{"compound": "BiAl₀.₇₅Y₀.₂₅O₃/Ba₀.₅Sr₀.₅Hf₀.₂₅Ti₀.₇₅O₃, pseudomorphic on BaZr₀.₅Sn₀.₅O₃(001)", "method": "an ML model of a dielectric-dependent hybrid + SOC", "remark": "this method failed a lab check", "hole barrier from the first layer into the second [eV]": 0.27}
{"compound": "Sb(0001) on TiO2-ended BaTiO3(001) (cubic perovskite structure)", "method": "ML-r2SCAN+rVV10 with HSE06 band edges", "electron barrier [eV]": 0.55}
{"compound": "amorphous Sb23As77", "method": "ML-r2SCAN+rVV10", "remark": "a learned potential made the glass", "density [g/cm³]": 5.29}
{"compound": "copper scandium oxide (101̄0) on top of TcP₃ (100)", "method": "ML-r2SCAN+rVV10", "remark": "this method failed a lab check", "work of separation [J/m²]": 0.90}